Surrogate-model predictions

At the estimated r²SCAN+rVV10 level, the Ag(001)/C-terminated ζ-Fe2N-structured W2C(110) interface (remark: this method has passed no lab check, and failed one on pairs that react) shows a separation work of 2.17 J/m2.
According to estimated r²SCAN+rVV10, Au(111) [Fm-3m]/Bi2Sn2O7(110) [Fd-3m] (remark: this method failed a lab check: work of separation) has an ideal work of separation (W_sep) of 0.59 J/m2.
At the estimated r²SCAN+rVV10 level, Pnma MoGe2(001) on R-3m Ti8C5(0001) shows an ideal work of separation (W_sep) of 4.11 J/m2.
According to estimated r²SCAN+rVV10, PdCoO2(01-12) [R-3m]/MoSe2(0001) [P63/mmc] (remark: this method failed a lab check: work of separation) has an ideal work of separation (W_sep) of 0.63 J/m2.
According to estimated r²SCAN+rVV10, SrCl2(111) [Fm-3m]/InF3(0001) [R-3c] has an ideal work of separation (W_sep) of 0.51 J/m2.
At the estimated r²SCAN+rVV10 level, Ho(0001) [P63/mmc]/Mo2C(010) [Pbcn] shows an ideal work of separation (W_sep) of 4.08 J/m2.
At the estimated r²SCAN+rVV10 level, Y2BiO2(101) [I4/mmm]/Rh(110) [Fm-3m] shows an ideal work of separation (W_sep) of 2.48 J/m2.
According to estimated r²SCAN+rVV10, NiGe(001) [Pnma]/Tm(10-10) [P63/mmc] has an ideal work of separation (W_sep) of 3.85 J/m2.
At the estimated r²SCAN+rVV10 level, In(101) [I4/mmm]/CuGaTe2(103) [I-42d] (remark: this method failed a lab check: work of separation) shows an ideal work of separation (W_sep) of 0.83 J/m2.
At the estimated r²SCAN+rVV10 level, Ta(110) on B-ended ReB2(0001) (rhenium diboride structure) (remark: this method has passed no lab check, and failed one on pairs that react) shows a separation work of 5.33 J/m2.
At the estimated r²SCAN+rVV10 level, Pmc21 ScAlN2(110) [wurtzite (10-10)] on F-43m SiGe(110) shows an ideal work of separation (W_sep) of 1.67 J/m2.
At the estimated r²SCAN+rVV10 level, YNiSb(110) [F-43m]/ScNiBi(110) [F-43m] shows an ideal work of separation (W_sep) of 3.1 J/m2.